Estimates from a network trained on simulations (not calculations)

## MgSnP2 [P-4m2]
ML-r2SCAN results
low-frequency dielectric constant: 10.9

## hexagonal Ba$_3$InN$_3$ [P6$_3$/m]
ML-r2SCAN results
low-frequency dielectric constant: 20.8

## monoclinic ZrTi$_2$O$_6$ [C2/m]
ML-r2SCAN results
low-frequency dielectric constant: 36.3

## monoclinic CsK$_3$Fe$_4$Si$_4$O$_{16}$ [P2$_1$]
ML-r2SCAN+U and HSE06 results
low-frequency dielectric constant: 7.1

## monoclinic Tc$_2$InAlSi$_2$ [C2]
ML-HSEsol results
low-frequency dielectric constant: 48.3

## tetragonal Fe$_2$TeS$_2$ [I4$_1$md]
ML-r2SCANh results
low-frequency dielectric constant: 10.1

## rhombohedral InAs$_3$(PO$_4$)$_6$ [R3]
ML-r2SCAN results
low-frequency dielectric constant: 8.1

## triclinic Rb$_2$Cu(H$_2$As$_2$O$_7$)$_2$·2H$_2$O [P$\bar{1}$]
ML-r2SCAN and HSE06 results
low-frequency dielectric constant: 5.69

## tetragonal Zn$_4$AsS$_2$Br [I$\bar{4}$]
ML-r2SCAN results
low-frequency dielectric constant: 10.5

## tetragonal Ba$_2$CoC$_2$O$_7$ [P$\bar{4}$2$_1$m]
ML-r2SCAN+U, with HSE06's ε∞ results
low-frequency dielectric constant: 8.3

## orthorhombic NiPdPt$_2$O$_6$ [Cmmm]
ML-r2SCAN+U and HSE06 results
low-frequency dielectric constant: 10.7

## orthorhombic Rb$_2$B$_2$Se$_5$ [Cmcm]
ML-r2SCAN results
low-frequency dielectric constant: 6.27

## tetragonal BaSe$_3$ [P$\bar{4}$2$_1$m]
ML-r2SCAN and r2SCAN+rVV10 results
low-frequency dielectric constant: 13.5

## orthorhombic PrNdGa$_2$O$_6$ [Pnma]
ML-r2SCAN results
low-frequency dielectric constant: 21.2

## monoclinic FeVO$_4$ [C2/m]
ML-r2SCAN+U, with HSE06's ε∞ results
low-frequency dielectric constant: 23.1

## Li2ZnGeSe4 [I-4]
ML-r2SCANh results
low-frequency dielectric constant: 7.8